Estimates, from a fitted model

Columns: ML-estimated C44 [GPa]; ML-estimated ΔH_f [eV/atom]
Ni0.05Pt0.95 (Fm-3m): 86 0.03
TiSO: 35.0 -2.31
Si₂TeRu₂ (I4/mmm): 63 -0.46
Tb₂Pb₂O₇: 71 -2.33
NbTeO: 19.1 -1.58
TiC₀.₀₆₆₅O₀.₈₈₃₅: 102 -2.65
SrCl1.96I0.04 (Fm-3m): 10.1 -2.85
HfTe₄: 10.4 -0.59
MnP2: 113 -0.46
Bi₆GeS₁₀: 22.2 -0.34
Ga₆Fe₂O₁₁: 75 -2.08
O₃As₅.₃₆Te₁.₆₄ (Im3̄m): 18.6 -0.58
Br₃CsMg: 3.74 -2.00
In2NiO4: 73 -1.71
Pm₀.₂₅Ag₀.₇₅: 27.2 -0.24
Ho0.92Tm0.08VO4: 48.5 -3.20